Calculated results with some random noise added

tetragonal SrTiO3, complex of La substituting for Sr and a single F atom replacing O at nearest-neighbour separation; approximate HSE06 (remark: sensitive to the host's soft mode; the perfect host can distort, which the reference lacks); binding energy (positive if they attract) (between neutral defects) -0.18 eV